Estimated by a model fitted to DFT

formula  space group  system  theory  result
wurtzite GaN  P63mc  P on Ga's site next to interstitial Co  ML-estimated hybrid DFT (HSE06)  binding energy Eb ((P_Ga-Coᵢ)[+4] formed from P_Ga[+2] + Coᵢ[+2], positive means attraction) -1.68 eV
InGaZnO4  P2/m  Be on Zn's site next to interstitial O, an ordered alloy  estimated hybrid DFT (HSE06)  binding energy Eb ((Be_Zn-Oᵢ)[+2] formed from Be_Zn[+1] + Oᵢ[+1], positive means attraction) 0.65 eV
alpha-beryllium oxide  -  complex of a Ga-for-Be substitution and a Be-on-O antisite defect  ML-hybrid DFT (HSE06)  binding energy Eb (p-type limit, EF = Ev, positive means attraction) -1.38 eV
beta-silicon nitride  P6₃/m, hexagonal  complex of interstitial Li and a Sn-for-Si substitution  ML-predicted hybrid DFT (HSE06)  binding energy Eb ((Sn_Si-Liᵢ)[-1] formed from Sn_Si[-2] + Liᵢ[+1], positive means attraction) 1.97 eV
bixbyite In2O3  Ia-3  Na on In's site next to P on In's site  ML-estimated hybrid DFT (HSE06)  binding energy Eb ((Na_In-P_In)[0] formed from Na_In[-2] + P_In[+2], positive means attraction) 2 eV
cubic yttrium oxide  -  complex of interstitial Ni and interstitial Be  estimated hybrid DFT (HSE06)  binding energy Eb ((Beᵢ-Niᵢ)[-2] formed from Beᵢ[-1] + Niᵢ[-1], positive means attraction) 0.47 eV
monoclinic hafnium oxide  -  complex of an O interstitial and interstitial K  surrogate hybrid DFT (HSE06)  binding energy Eb (EF = Ev + Eg/2, positive means attraction) 0.99 eV
ZrSiO4  I41/amd  Sn on Zr's site next to a vacancy of Si  surrogate hybrid DFT (HSE06)  binding energy Eb ((Sn_Zr-V_Si)[+1] formed from Sn_Zr[+1] + V_Si[0], positive means attraction) 0.82 eV
zinc-blende InP  F-43m  As on In's site next to Cd on In's site  ML-hybrid DFT (HSE06)  binding energy Eb ((As_In-Cd_In)[-1] formed from As_In[0] + Cd_In[-1], positive means attraction) 0.1 eV
CuAu-I ordered As₂GaIn  P4̄m2, tetragonal  complex of a Ni-for-Ga substitution and a Nb-for-In substitution, ordered alloy structure  estimated hybrid DFT (HSE06)  binding energy Eb (EF = Ev + Eg/2, positive means attraction) 0.44 eV
zinc-blende GeSi  F4̄3m, cubic  complex of a P-for-Si substitution and a B-for-Ge substitution, ordered alloy structure  ML-predicted hybrid DFT (HSE06)  binding energy Eb ((B_Ge-P_Si)[0] formed from B_Ge[-1] + P_Si[+1], positive means attraction) 0.23 eV
monoclinic zirconia  -  complex of interstitial Cu and a C-for-O substitution  ML-estimated hybrid DFT (HSE06)  binding energy Eb ((C_O-Cuᵢ)[+7] formed from C_O[+6] + Cuᵢ[+1], positive means attraction) -0.23 eV
anatase titanium dioxide  -  complex of interstitial Na and interstitial F  ML-estimated hybrid DFT (HSE06)  binding energy Eb ((Fᵢ-Naᵢ)[0] formed from Fᵢ[-1] + Naᵢ[+1], positive means attraction) 0.31 eV
HZO  Pc, monoclinic  complex of an Y-for-Hf substitution and a N-for-O substitution, ordered alloy structure  ML-estimated hybrid DFT (HSE06)  binding energy Eb ((N_O-Y_Hf)[+1] formed from N_O[+2] + Y_Hf[-1], positive means attraction) 0.44 eV
4H-silicon carbide  -  complex of interstitial Ni and a Mg-for-Si substitution  surrogate hybrid DFT (HSE06)  binding energy Eb (EF = Ev + Eg/2, positive means attraction) 1.2 eV
wurtzite zinc oxide  P6₃mc, hexagonal  complex of interstitial Co and a N-for-O substitution  ML-hybrid DFT (HSE06)  binding energy Eb ((N_O-Coᵢ)[+2] formed from N_O[0] + Coᵢ[+2], positive means attraction) 1.35 eV
ceria (CeO₂)  -  complex of a Na-for-Ce substitution and an In-for-Ce substitution  ML-hybrid DFT (HSE06)  binding energy Eb ((In_Ce-Na_Ce)[0] formed from In_Ce[-1] + Na_Ce[+1], positive means attraction) 0.91 eV
β-gallium oxide  C2/m, monoclinic  complex of an I-for-O substitution and a Br-for-O substitution  ML-predicted hybrid DFT (HSE06)  binding energy Eb ((Br_O-I_O)[+2] formed from Br_O[+1] + I_O[+1], positive means attraction) -0.24 eV
wurtzite aluminum nitride  P6₃mc, hexagonal  complex of a Se-for-N substitution and a Se-for-N substitution  surrogate hybrid DFT (HSE06)  binding energy Eb (p-type limit, EF = Ev, positive means attraction) -0.57 eV
2H-MoS2  P63/mmc  Na on Mo's site next to S on Mo's site  estimated hybrid DFT (HSE06)  binding energy Eb (p-type limit, EF = Ev, positive means attraction) 1.4 eV
hexagonal La2O3  P-3m1  Sc on La's site next to Si on O's site  ML-hybrid DFT (HSE06)  binding energy Eb ((Sc_La-Si_O)[+6] formed from Sc_La[0] + Si_O[+6], positive means attraction) 1.27 eV
c-silicon  -  complex of interstitial Mn and a substitutional Se dopant  surrogate hybrid DFT (HSE06)  binding energy Eb ((Se_Si-Mnᵢ)[+1] formed from Se_Si[0] + Mnᵢ[+1], positive means attraction) 1.14 eV
alpha-quartz silica  P3₂21, trigonal  complex of a Cd-for-Si substitution and a C-for-Si substitution  ML-estimated hybrid DFT (HSE06)  binding energy Eb (p-type limit, EF = Ev, positive means attraction) 0.9 eV
alpha-SnO  P4/nmm  N on O's site next to N on O's site  estimated hybrid DFT (HSE06)  binding energy Eb (neutral defects, positive means attraction) 0.56 eV